amorphous Pb0.77Ge0.23O1.23; ML-r2SCAN+rVV10 (remark: a learned potential made the glass); per-atom formation energy: -1.43 eV atom⁻¹
amorphous Ge64Te28Se8; ML-r2SCAN+rVV10 (remark: a learned potential made the glass); per-atom formation energy: 0.09 eV atom⁻¹
amorphous Zr0.68Nb0.06B0.26; ML-r2SCAN (remark: a learned potential made the glass); per-atom formation energy: -0.15 eV atom⁻¹
amorphous La0.62Ta0.22Al0.16O1.72; ML-r2SCAN+rVV10 (remark: a learned potential made the glass); per-atom formation energy: -3.56 eV atom⁻¹
amorphous Te0.59Ba0.24Ga0.13Al0.04O1.675; ML-r2SCAN+rVV10 (remark: a learned potential made the glass); per-atom formation energy: -1.76 eV atom⁻¹
amorphous Ba62Zr31Si7 oxide; ML-r2SCAN+rVV10 (remark: a learned potential made the glass); per-atom formation energy: -3.31 eV atom⁻¹
amorphous Ni0.47Pt0.27B0.26; ML-r2SCAN (remark: a learned potential made the glass); per-atom formation energy: -0.14 eV atom⁻¹
amorphous Si–C–N (17 at.% Si, 74 at.% C and 9 at.% N, 2.129 g/cc); ML-r2SCAN+rVV10 (remark: a learned potential made the glass); per-atom formation energy: 0.39 eV atom⁻¹